Estimates, from a fitted model

Columns: ML-estimated volume modulus [GPa]; ML-estimated mean atomic volume [Å^3]; ML-estimated Debye temperature [K]; ML-estimated thermal conductivity [W/(cm K)]; ML-estimated highest phonon frequency [cm⁻¹]
Co0.94Ni0.06S1.33: 111 14.76 430 0.059 390
Zr3Pt3C: 204 16.41 260 0.0338 520
cubic HgS0.2Se0.8 (space group F-43m): 56 27.4 150 0.0082 240
ZrAs3MoO11: 40.9 14.59 340 0.0230 1000
ZnC4Br2N4: 11.9 21.1 170 0.0209 2300
Eu3S0.4Se3.6: 65 25.6 210 0.0136 210
LaRb: 8.1 59.9 100 0.156 110
Os3P: 335 13.51 310 0.133 400
cubic Ta3Si (space group Pm-3n): 207 16.64 280 0.133 300
Ca3CdPdO6: 130 12.70 430 0.0173 610
Cu3AgC: 128 12.24 310 0.303 670
Li3NiGe4: 65 15.41 370 0.245 400
BaCoAsF: 66 19.71 300 0.0426 310
Nb1.5Cr1.5 (space group Fd-3m): 209 15.02 410 0.54 320
CoMoRh: 265 13.21 450 0.250 270
Zr6NdSe2 (space group P-62m): 95 22.2 260 0.069 230
LiZnF3: 79 10.26 460 0.0365 550
NaAl(NH2)4: 25.3 9.58 440 0.0233 3500
Y2Si4As6C: 65 20.6 340 0.0337 640
SmRh3: 155 17.08 260 0.212 230
AgFeAsF: 79 15.29 230 0.0451 330
NaK2P: 19.7 30.7 250 0.0145 220
CaH2Br2O: 22.8 18.23 230 0.0121 2000
Sr3MgPdO6 (space group R-3c): 124 13.41 440 0.0227 600